rock salt-type KCl(110) covered by TiN(001) by ML-r²SCAN+rVV10 with HSE06 band edges => n-type SBH 1.60 eV
Al3FeCoRuPt3 (Fmmm) by ML-r2SCAN meta-GGA => formation enthalpy -0.67 eV/atom
Ba3Ti2O7 (Fmm2) by ML-HSE06 hybrid DFT => high-frequency dielectric constant ε∞ 4.51
Co5Pd10B (Pbcm), (2 1 0) slab by an ML model of the study of adsorption in HSE06+D4 (starting from r²SCAN+rVV10's structures) => ΔE_H* (HSE06+D4) -0.63 eV
Nb5Ga4 (P63/mcm) by ML-r2SCAN meta-GGA => estimated band gap 0.00 eV
I4/mmm In(101) on R-3m CuAlO2(11-20) by ML-r²SCAN+rVV10 (remark: this method failed a lab check) => work of separation 0.77 J/m2
In0.125Al0.0625Ga0.8125Sb–AlGaSb (Al content 50%) heterointerface grown on GaSb(110) by ML-HSE06 + SOC (remark: this method failed a lab check) => conduction-band offset (Al0.5Ga0.5Sb minus In0.125Al0.0625Ga0.8125Sb) 0.36 eV
Li7TaO6 (R3), lithium-site vanadium by ML-r²SCAN with HSE06 band edges (remark: further charges may be stable) => ε(+/0) − Ev 4.65 eV
YRh4CuGa2 (F-43m) by ML-r2SCAN meta-GGA => estimated band gap 0.00 eV
Bi2OS2 (Pnma) by ML-r2SCAN meta-GGA => direction-averaged phonon thermal conductivity of the isotopically pure crystal at room temperature from the Boltzmann transport equation with r2SCAN 1.54 W/m·K
Li3SbS4 (I-42m) by ML-r2SCAN meta-GGA => average electron effective mass 1.05 mₑ
Se10Si10Ga4Te76 glass by ML-r²SCAN+D3 (remark: a learned potential made the glass) => energy of formation (E_form) 0.02 eV/atom
PtSn3S8 (P-3m1), As on S's site by ML-HSE06 hybrid DFT (remark: further charges may be stable) => ε(0/−) − Ev 1.04 eV
SrCdO2 (P4/mmm), (1 1 0) slab by ML-r2SCAN meta-GGA => IP 3.90 eV
BaRh2Ga (Fm-3m), neutral point defect V_Ba, in the barium-rich limit by ML-r2SCAN meta-GGA => formation energy 1.30 eV
ZrTi3SiGe3 (R3m), (01-12) slab by ML-r2SCAN meta-GGA => workfunction 4.25 eV